crystalline Ta3NbN4 on amorphous HfO2 with 4.5 O/nm² between them by ML-r²SCAN (remark: a learned potential made the glass) -> unrelaxed interfacial separation energy per unit area 4.82 J/m^2
(110) KCuFe$_{2}$Se$_{4}$·H$_{2}$O surface (No. 76), from the bulk band edges by ML-r²SCAN -> ionisation energy 4.64 eV
(001) RbSn$_{2}$Br$_{5}$ surface (No. 140), from the bulk band edges by ML-HSE06 -> ionisation energy 5.66 eV
interface of InGaAs (43.75% In) with ZnCdSe (50% Zn), (001) orientation, at the in-plane lattice constant of In$_{0.27}$Ga$_{0.73}$As by ML-HSE06 + spin-orbit coupling (remark: this method failed a lab check) -> CBM of Zn$_{0.5}$Cd$_{0.5}$Se relative to In$_{0.4375}$Ga$_{0.5625}$As 0.13 eV
Si$_{2}$MnO$_{6}$ (No. 64) by ML-r2SCAN+U+rVV10 -> electron effective mass 3.8 m_0
amorphous La73Nb27 oxide by ML-r2SCAN+rVV10 (remark: a learned potential made the glass) -> formation energy per atom (E$_{form}$) -3.53 eV per atom
non-crystalline Te$_{0.49}$Se$_{0.27}$W$_{0.24}$ by ML-r2SCAN with HSE06's shift (remark: a learned potential made the glass; this method failed a lab check) -> predicted optical band gap (Tauc) 1.20 eV
zinc germanium arsenide (110)/hexagonal molybdenum disulfide (0001) by ML-r2SCAN+rVV10 with HSE06 band edges -> VBM of ZnGeAs$_{2}$ relative to MoS$_{2}$ 0.46 eV
S in Cu at 500 K by ML-r²SCAN -> segregation free energy at grain boundaries (ΔF$_{seg}$) -1.00 eV
non-crystalline Se$_{0.36}$As$_{0.33}$Ga$_{0.19}$Ge$_{0.12}$ by ML-r²SCAN (remark: a learned potential made the glass) -> dielectric constant κ (static) 14.7
interface of gallium arsenide with In$_{0.375}$Al$_{0.625}$As$_{0.5}$P$_{0.5}$, (001) orientation, at the in-plane lattice constant of Si$_{0.65625}$Ge$_{0.34375}$ by ML-HSE06 + spin-orbit coupling (remark: this method failed a lab check) -> CBM of In$_{0.375}$Al$_{0.625}$As$_{0.5}$P$_{0.5}$ relative to GaAs -0.03 eV
Pt$_{3}$Si–6H-SiC(0001) interface by ML-r2SCAN with HSE06 band edges (remark: this method failed a lab check) -> Φ$_{Bn}$ 1.63 eV
bismuth oxide (No. 167), $\mathrm{O_{i}}$ by ML-HSE06 (remark: further charges may be stable) -> (0/+1) charge transition level above the VBM 0.42 eV
Hf$_{4}$Ce$_{3}$Te (No. 65) by ML-PBEsol -> predicted energy band gap 0.00 eV
(10$\bar{1}$) Ba$_{2}$ZnUO$_{6}$ surface (No. 14), from the bulk band edges by ML-HSE06 -> ionisation energy 6.47 eV
Bi2TeSe5 (I4/mmm) by ML-r2SCAN+rVV10 -> intraband plasma frequency 3.31 eV
(010) Mg$_{2}$CuO$_{3}$ surface (No. 36) by ML-r²SCAN -> surface energy per unit area 1.18 J/m^2
Li$_{6}$Hf$_{3}$Sc$_{6}$S$_{19}$ (No. 12) by ML-r²SCAN -> electron effective mass 0.96 m_0
Ba$_{2}$MgC$_{6}$O$_{6}$N$_{6}$ (No. 1), Ba–Mg antisite pair, charge: 0 by ML-r²SCAN -> antisite pair formation energy (nearby sites) 2.78 eV
non-crystalline silicon scandium oxynitride (Si$_{0.83}$Sc$_{0.17}$O$_{1.615}$N$_{0.2}$) by ML-r²SCAN (remark: a learned potential made the glass) -> formation energy per atom (ΔE$_{f}$) -2.78 eV per atom
Na9Li6PuRh2O18 (C2/c) by ML-r²SCAN -> electron effective mass 18.9 m_0
(102) HfTi$_{2}$Nb surface (No. 123) by ML-r²SCAN -> workfunction 4.30 eV
TlCa$_{3}$O(OH)$_{4}$F$_{3}$ (No. 1) by ML-r2SCAN+rVV10 -> modulus of elasticity in shear 29.0 GPa
interface of lead zirconate with LaAl$_{0.25}$Lu$_{0.75}$O$_{3}$, (001) orientation, at the in-plane lattice constant of SrSnO$_{3}$ by an ML model of a dielectric-dependent hybrid + spin-orbit coupling (remark: this method failed a lab check) -> VBM of PbZrO$_{3}$ relative to LaAl$_{0.25}$Lu$_{0.75}$O$_{3}$ 0.36 eV